Estimates only: a machine-learned model predicted what each named method would give, and no value below is a calculation or measurement. Some random noise has been added.

Estimated HSE06 predicts the pair binding energy (neutral charge states, negative if unbound) for a complex of Cd at a site normally held by Ge and a substitutional Li atom at nearest-neighbour separation in Ge to be 1.2 eV.
If estimated HSE06 is used for a complex of the W interstitial and Bi at a site normally held by S at nearest-neighbour separation in bulk 2H-MoS2, the resulting binding energy (separated minus paired, all defects neutral) is about 0.54 eV.
Next is interstitial W and a single Ni atom replacing Ge in adjacent positions in the SiGe (F-43m) lattice, where estimated HSE06 puts the binding energy (energy released when two neutral defects form a neutral pair) at 1.9 eV.
Based on estimated HSE06, the total neutral-cluster binding energy for the dopant-decorated vacancy InBe3V in Si (Fd-3m) is estimated at 5.7 eV.
[estimated HSE06] The neutral-pair binding energy for a single As atom replacing Te paired with P substituting for Te at nearest-neighbour distance in CdTe is about 0.06 eV.
Estimated HSE06 | a vacancy with two Bi and one In on neighbouring lattice sites in Ge (Fd-3m) (remark: all defects neutral) | total cluster binding energy | 4.0 eV
The complex binding energy (sum of the two neutral formation energies minus that of the neutral pair) for a defect pair in hafnon, HfSiO4 with Cu on the Si sublattice next to the V_Hf defect, according to estimated HSE06, is 1.0 eV.
With exchange and correlation described by estimated r2SCAN, the relaxed work of separation (impurity left on the energetically preferred surface) for B-ended ZrB2(0001) (aluminium diboride structure) covered first with 9.2 atoms/nm² of N and then with NiAl(110) (remark: not checked against measurements) is 1.3 J/m2.
When RuB2(210) (ruthenium diboride structure) coated with RuAl(110), with an amount of Cr equivalent to 0.89 ML at the boundary (remark: this method has passed no lab check, and failed one on pairs that react) is treated with estimated r2SCAN+rVV10, the relaxed work of separation is 4.4 J/m2.
The estimated HSE06 functional places the total vacancy-dopant binding energy for the BAsV cluster in Ge (remark: all defects neutral) at 1.6 eV.
For the relaxed adhesion energy (work per area to split the interface, minimized over which surface keeps the impurity) for Pd(001) on PtCoO2(01-12) (delafossite structure) with 4.3e14 Mn atoms per square centimetre where the two meet (remark: not checked against measurements), the estimated r2SCAN value is about 1.9 J/m2.
What does estimated HSE06 give for the defect-defect binding energy of Se occupying one N site as a nearest neighbour of vanadium occupying one B site in cubic BN (remark: all defects neutral)? -0.5 eV.
For interstitial Zn directly beside O at a site normally held by As in AlAs (F-43m), the pairing energy (isolated neutral defects minus neutral pair, positive if bound) at the estimated HSE06 level of theory is about 1.2 eV.
Q: What is the estimated r2SCAN film-substrate work of separation (including relaxation, with the impurity remaining on the surface where it is more stable) for the Fe(110)/Ni2B(101) (CuAl2 structure) interface after the addition of Zr at a dose of 1.3e15 cm^-2 (remark: not checked against measurements)? A: 4.09 J/m2.
Result for an extra Ta atom between lattice sites trapped by the vacancy-centred CV cluster in silicon, estimated HSE06 level, incremental binding energy (separate cluster and interstitial minus the combined complex, all neutral): 3.9 eV.
The table lists the estimated r2SCAN relaxed work of separation (cost per unit area of detaching the film, with the impurity on the more favourable face) for Pd(111) deposited over 6.2 atoms of F per square nanometre on SnO2(110) (rutile structure) (remark: not checked against measurements) as about 1.4 J/m2.
